| compound | method | remark | electron barrier [eV] |
|---|---|---|---|
| hexagonal palladium silicide (11-21) contact to tetragonal PZT 50/50 (100) [perovskite (110)] | ML-r²SCAN+rVV10 with HSE06 band edges | this method failed a lab check | 0.91 |
| P21/c MoO2(10-1) on F-43m ZnS(110) | ML-r²SCAN+rVV10 with HSE06 band edges | this method failed a lab check | 1.95 |
| Im-3m Mo(110) on F-43m GaP(110), fit 2 | ML-r²SCAN+rVV10 with HSE06 band edges | this method failed a lab check | 0.94 |
| cubic ruthenium aluminide (100) contact to rhombohedral gallium oxide (01-12) | ML-r²SCAN+rVV10 with HSE06 band edges | this method failed a lab check | 1.27 |
| cubic YRh₂(110) contact to tetragonal InGaAs₂(112) [zincblende (110)] | ML-r²SCAN+rVV10 with HSE06 band edges | this method failed a lab check | 0.12 |
| tetragonal titanium diantimonide (112) contact to orthorhombic barium titanate (100) | ML-r²SCAN+rVV10 with HSE06 band edges | this method failed a lab check | 0.22 |
| trigonal nickel ditelluride (0001) contact to cubic lithium fluoride (100) | ML-r²SCAN+rVV10 with HSE06 band edges | this method failed a lab check | 5.58 |
| Fm-3m LaTe(100) on P4/nbm BaAl2Te4(100), fit 2 | ML-r²SCAN+rVV10 with HSE06 band edges | this method failed a lab check | -0.04 |
| cubic copper(111) contact to tetragonal lead fluorobromide (001) | ML-r²SCAN+rVV10 with HSE06 band edges | this method failed a lab check | 0.32 |
| P4/mmm TiAl(110) on Cm InGa3N4(010) [wurtzite (11-20)] | ML-r²SCAN+rVV10 with HSE06 band edges | this method failed a lab check | 0.15 |
| hexagonal niobium diselenide (0001) contact to monoclinic magnesium molybdate (110) | ML-r²SCAN+rVV10 with HSE06 band edges | this method failed a lab check | 2.94 |
| cubic aluminum(100) contact to tetragonal thorium oxysulfide (001) | ML-r²SCAN+rVV10 with HSE06 band edges | this method failed a lab check | -0.29 |